Estimates, from a fitted model

# ML-estimated Debye characteristic temperature [K]; ML-estimated polycrystalline bulk modulus [GPa]; ML-estimated Young's modulus [gigapascals]; ML-estimated formation energy [eV/atom]
Ge0.99Mo0.01Te: 210 36.4 54 -0.23
Lu0.59Sc0.41MnSi: 380 110 169 -0.64
Cu2SnGeS4: 300 60 71 -0.43
CuGe (P213): 330 103 119 0.00
Lu0.4Sc0.6MnSi: 410 113 175 -0.66
AuGaS2: 220 63 58 -0.55
BaTiTe3: 170 34.4 42.8 -1.26
Te0.2Se0.8: 160 17.2 32.7 -0.01